Surrogate-model predictions:

## Rh(111)/LiGaO₂(100) interface
ML-r2SCAN+rVV10 results
remark: this method failed a lab check
reversible work per unit area to separate the interface into two free surfaces: 2.05 J/m2

## CoAl(110)/MgSiN₂(010) interface
ML-r2SCAN+rVV10 results
remark: this method failed a lab check
reversible work per unit area to separate the interface into two free surfaces: 1.93 J/m2

## Co(0001)/ReB₂(112̄0) interface
ML-r2SCAN+rVV10 results
remark: this method failed a lab check
reversible work per unit area to separate the interface into two free surfaces: 4.88 J/m2

## Mo(110)/LaGaO₃(120) interface
ML-r2SCAN+rVV10 results
remark: this method failed a lab check
reversible work per unit area to separate the interface into two free surfaces: 2.10 J/m2

## NiAl(110) on ZnO(10−10) (wurtzite structure)
ML-r2SCAN+rVV10 results
remark: this method failed a lab check
reversible work per unit area to separate the interface into two free surfaces: 1.67 J/m2

## Y(0001)/B₂O₃(011̄1) interface
ML-r2SCAN+rVV10 results
remark: this method failed a lab check
reversible work per unit area to separate the interface into two free surfaces: 1.22 J/m2

## Ti(0001)/Pt₂Si(112) interface
ML-r2SCAN+rVV10 results
remark: this method failed a lab check
reversible work per unit area to separate the interface into two free surfaces: 4.61 J/m2

## Pd(111)/Nb₂C(011̄1) interface
ML-r2SCAN+rVV10 results
remark: this method failed a lab check
reversible work per unit area to separate the interface into two free surfaces: 4.27 J/m2

## W(110)/MgWO₄(1̄11) interface
ML-r2SCAN+rVV10 results
remark: this method failed a lab check
reversible work per unit area to separate the interface into two free surfaces: 1.69 J/m2

## Sb(0001)/NbN(110) interface
ML-r2SCAN+rVV10 results
remark: this method failed a lab check
reversible work per unit area to separate the interface into two free surfaces: 1.40 J/m2

## Sr(111)/TaC(110) interface
ML-r2SCAN+rVV10 results
remark: this method failed a lab check
reversible work per unit area to separate the interface into two free surfaces: 2.83 J/m2

## Mo(110)/MgO(001) interface
ML-r2SCAN+rVV10 results
remark: this method failed a lab check
reversible work per unit area to separate the interface into two free surfaces: 0.93 J/m2

## Pt(001) on Ni2B(112) (CuAl2 structure)
ML-r2SCAN+rVV10 results
remark: this method failed a lab check
reversible work per unit area to separate the interface into two free surfaces: 4.38 J/m2

## Tl(0001)/VC(001) interface
ML-r2SCAN+rVV10 results
remark: this method failed a lab check
reversible work per unit area to separate the interface into two free surfaces: 1.04 J/m2

## Na(110) on Ti-ended CaTiO3(010) (orthorhombic perovskite structure)
ML-r2SCAN+rVV10 results
remark: this method failed a lab check
reversible work per unit area to separate the interface into two free surfaces: 1.08 J/m2

## Pb(001) on C-ended Ti3AlC(001) (antiperovskite structure)
ML-r2SCAN+rVV10 results
remark: this method failed a lab check
reversible work per unit area to separate the interface into two free surfaces: 1.43 J/m2